1. UCo2Ge2 in I4/mmm: ML-DFT-r2SCAN net magnetization 0.000 μ_B/atom
2. ordered Sr₀.₅Ba₀.₅CrO₄ in P2₁/c: ML-r²SCAN with spin–orbit coupling spin splitting of the conduction band 0.0 meV